Machine-learning estimates, not calculations

YB4(100) deposited on MoO3(100); surrogate r²SCAN+rVV10 (remark: this method failed a lab check: work of separation); interfacial work of separation: 3.67 J/m²